formula  theory  result
Pt(001)–MoO3(100) interface  ML-r²SCAN+rVV10 with HSE06 band edges  electron barrier 0.39 eV
monolayer MoTe2 on PdBi2  ML-r²SCAN+rVV10  unrelaxed work of separation 0.35 J/m²